Formula	Theory	Remark	Electron barrier from the first layer into the second [eV]
PbTiO<sub>3</sub>/PbSn<sub>0.75</sub>Ti<sub>0.25</sub>O<sub>3</sub> heterostructure grown on AgTaO<sub>3</sub>(001)	an ML model of a dielectric-dependent hybrid with spin–orbit coupling	this method failed a lab check	0.58
PbZr<sub>0.5</sub>Ti<sub>0.5</sub>O<sub>3</sub>/LaAl<sub>0.25</sub>Lu<sub>0.75</sub>O<sub>3</sub> heterostructure grown on PrScO<sub>3</sub>(001)	an ML model of a dielectric-dependent hybrid with spin–orbit coupling	this method failed a lab check	2.87
PbZrO<sub>3</sub>/SrHf<sub>0.5</sub>Ti<sub>0.5</sub>O<sub>3</sub> heterostructure grown on PrScO<sub>3</sub>(001)	an ML model of a dielectric-dependent hybrid with spin–orbit coupling	this method failed a lab check	0.22
Sr<sub>0.5</sub>Pb<sub>0.5</sub>GeO<sub>3</sub>/NaSbO<sub>3</sub> heterostructure grown on LSAT(001)	an ML model of a dielectric-dependent hybrid with spin–orbit coupling	this method failed a lab check	0.49
K0.5Ag0.5TaO3/PbHfO3 on Sr0.5Pb0.5SnO3(001)	an ML model of a dielectric-dependent hybrid with spin–orbit coupling	this method failed a lab check	0.49
NaSbO<sub>3</sub>/KTa<sub>0.5</sub>Nb<sub>0.5</sub>O<sub>3</sub> heterostructure grown on SrTiO<sub>3</sub>(001)	an ML model of a dielectric-dependent hybrid with spin–orbit coupling	this method failed a lab check	0.69
β-AlIn<sub>0.5</sub>Ga<sub>0.5</sub>O<sub>3</sub>/β-Al<sub>1.25</sub>In<sub>0.5</sub>Ga<sub>0.25</sub>O<sub>3</sub> heterostructure grown on β-Al<sub>0.5</sub>In<sub>0.5</sub>GaO<sub>3</sub>(010)	an ML model of a dielectric-dependent hybrid with spin–orbit coupling	this method failed a lab check	0.34
KNbO<sub>3</sub>/SrSn<sub>0.75</sub>Ti<sub>0.25</sub>O<sub>3</sub> heterostructure grown on SrTiO<sub>3</sub>(001)	an ML model of a dielectric-dependent hybrid with spin–orbit coupling	this method failed a lab check	2.12
β-Al<sub>0.5</sub>In<sub>0.25</sub>Ga<sub>1.25</sub>O<sub>3</sub>/β-Al<sub>1.25</sub>In<sub>0.25</sub>Ga<sub>0.5</sub>O<sub>3</sub> heterostructure grown on β-Ga<sub>2</sub>O<sub>3</sub>(001)	an ML model of a dielectric-dependent hybrid with spin–orbit coupling	this method failed a lab check	0.47
LaGa<sub>0.75</sub>In<sub>0.25</sub>O<sub>3</sub>/PbTi<sub>0.5</sub>Ge<sub>0.5</sub>O<sub>3</sub> heterostructure grown on LaLuO<sub>3</sub>(001)	an ML model of a dielectric-dependent hybrid with spin–orbit coupling	this method failed a lab check	-1.19
β-AlGaO<sub>3</sub>/β-Al<sub>0.5</sub>In<sub>0.25</sub>Ga<sub>1.25</sub>O<sub>3</sub> heterostructure grown on β-Al<sub>0.5</sub>In<sub>0.25</sub>Ga<sub>1.25</sub>O<sub>3</sub>(001)	an ML model of a dielectric-dependent hybrid with spin–orbit coupling	this method failed a lab check	-0.68
β-Al<sub>0.25</sub>In<sub>0.25</sub>Ga<sub>1.5</sub>O<sub>3</sub>/β-Al<sub>0.5</sub>In<sub>0.5</sub>GaO<sub>3</sub> heterostructure grown on β-Al<sub>1.25</sub>In<sub>0.25</sub>Ga<sub>0.5</sub>O<sub>3</sub>(−201)	an ML model of a dielectric-dependent hybrid with spin–orbit coupling	this method failed a lab check	-0.02
CaSnO<sub>3</sub>/BaZrO<sub>3</sub> heterostructure grown on PrScO<sub>3</sub>(001)	an ML model of a dielectric-dependent hybrid with spin–orbit coupling	this method failed a lab check	0.95
Ca0.5Pb0.5Zr0.75Hf0.25O3/Sr0.5Pb0.5TiO3 on KTa0.5Sb0.5O3(001)	an ML model of a dielectric-dependent hybrid with spin–orbit coupling	this method failed a lab check	-1.82
β-Ga2O3/β-AlIn0.25Ga0.75O3 on β-Al1.25In0.5Ga0.25O3(001)	an ML model of a dielectric-dependent hybrid with spin–orbit coupling	this method failed a lab check	0.53
β-Al<sub>0.25</sub>In<sub>0.25</sub>Ga<sub>1.5</sub>O<sub>3</sub>/β-(Al<sub>0.75</sub>Ga<sub>0.25</sub>)<sub>2</sub>O<sub>3</sub> heterostructure grown on β-Al<sub>0.75</sub>In<sub>0.25</sub>GaO<sub>3</sub>(−201)	an ML model of a dielectric-dependent hybrid with spin–orbit coupling	this method failed a lab check	1.06